About these data: all values are estimated by a machine-learned model of the named method and are neither calculated nor measured. Some random noise has been added.

The short answer is that the estimated DFT-r2SCAN interface segregation energy (referenced to the dopant inside the semiconductor, negative if the best interface site attracts it) for an interface between Mn$_5$Ge$_3$ (Mn5Si3 type) and SiGe(110) containing a substitutional Zn atom (remark: an idealized interface) is -1.16 eV.
In estimated DFT-r2SCAN, the dopant segregation energy (positive if the dopant prefers the semiconductor interior to every interface site) associated with the nickel disilicide (fluorite type)/SiGe(100) heterointerface hosting Sb at a site normally held by Si (remark: an idealized interface) is -1.3 eV.
Density functional theory with estimated DFT-r2SCAN puts the segregation energy for substitutional Bi on the Si site at the boundary between silicon(100) and a film of Zr$_{0.6}$Tm$_{0.4}$O$_{1.54}$N$_{0.17}$ (remark: an idealized interface; a learned potential made the glass) at about -0.85 eV.
Modelling the Ga_Si substitutional defect sitting between the yttrium oxide film and the silicon(100) surface (remark: an idealized interface; a learned potential made the glass) with estimated DFT-r2SCAN, one finds that the best-site segregation energy is -0.08 eV.
The interfacial segregation energy for an interstitial Cr atom at the interface that silicon(111) forms with TiAl$_2$ (remark: an idealized interface), according to estimated DFT-r2SCAN, is -2.2 eV.
Estimated interfacial segregation energy for the Ga_Si substitutional defect at the interface of Ta$_{0.7}$La$_{0.3}$O$_{2.2}$ on silicon(100) (remark: an idealized interface; a learned potential made the glass) (estimated DFT-r2SCAN): 0.0 eV.
The table lists the estimated DFT-r2SCAN segregation energy per dopant atom for the Mn interstitial sitting between the ytterbium film and the silicon(100) surface (remark: an idealized interface) as about -1.6 eV.
The entry for the Be$_5$Au/silicon(100) interface with one H atom in an interstitial position (remark: an idealized interface) records the estimated DFT-r2SCAN segregation energy (final minus initial energy as the dopant leaves the semiconductor interior for the best interface site) as about -0.7 eV.
The estimated DFT-r2SCAN bulk-to-interface transfer energy (dopant energy at the best interface site minus that in the semiconductor) for an interface between aluminum and SiGe(100) containing a single N atom replacing Si (remark: an idealized interface) is -0.63 eV.
Note that the estimated DFT-r2SCAN segregation energy (minimum dopant energy over interface sites minus its energy within the semiconductor) for a substitutional B atom at the plane of contact between titanium diboride and silicon(111) (remark: an idealized interface) is -0.22 eV.
The table lists the estimated DFT-r2SCAN segregation energy (dopant energy at the best interface site minus that inside the semiconductor) for an extra Li atom between lattice sites where sodium meets silicon(100) (remark: an idealized interface) as -0.6 eV.
